Machine-learning estimates, not calculations

- rhombohedral Sr2NI(0001) grown on α-BaCu2S2(101): surrogate r2SCAN+rVV10 work of separation 0.94 J/m²
- C15 NdPt2(110) grown on CsCl-type YbPd(110): surrogate r2SCAN+rVV10 work of separation 2.64 J/m²
- orthorhombic ZrTe5(010) grown on tetragonal Th2N2Te(101): surrogate r2SCAN+rVV10 (remark: this method failed a lab check: work of separation) work of separation 0.52 J/m²
- α-Ti3AlC2(0001) grown on hexagonal NiAs(10-11): surrogate r2SCAN+rVV10 work of separation 4.45 J/m²
- Fm-3m SrCl2(110) on Pm-3m SrTiO3(110): surrogate r2SCAN+rVV10 work of separation 0.61 J/m²
- R-3m SmSI(0001) on F-43m GaP(111)A: surrogate r2SCAN+rVV10 work of separation 0.27 J/m²
- I4/mmm CaO2(001) on P42/mnm MgH2(101): surrogate r2SCAN+rVV10 work of separation 0.44 J/m²
- cubic CoSi(110) grown on hexagonal BeO(10-10): surrogate r2SCAN+rVV10 (remark: this method failed a lab check: work of separation) work of separation 0.9 J/m²
- Pd(111) on a Ta2O5(110) substrate: surrogate r2SCAN+rVV10 (remark: this method failed a lab check: a work of adhesion's change between two substrates) work of separation 1.26 J/m²
- trigonal Co2AlSi2(0001) grown on cubic HfW2(111): surrogate r2SCAN+rVV10 work of separation 4.56 J/m²
- AlB2-type ThNi2(10-10) grown on orthorhombic W2C(010): surrogate r2SCAN+rVV10 work of separation 5.19 J/m²
- P6222 NbSi2(10-10) on Ia-3 AgSbF6(110): surrogate r2SCAN+rVV10 (remark: this method failed a lab check: work of separation) work of separation 2.91 J/m²
- L12 VIr3(111) grown on tetragonal InGaSb2(100) [zincblende (110)]: surrogate r2SCAN+rVV10 (remark: this method failed a lab check: work of separation) work of separation 2.15 J/m²
- cubic ScPtSb(110) grown on cubic InAs(100): surrogate r2SCAN+rVV10 work of separation 1.33 J/m²
- I4/mmm Tb2O2Te(103) on Pnma Sb2Se3(101): surrogate r2SCAN+rVV10 work of separation 0.52 J/m²
- cubic YSb(100) grown on cubic HfC(100): surrogate r2SCAN+rVV10 work of separation 1.02 J/m²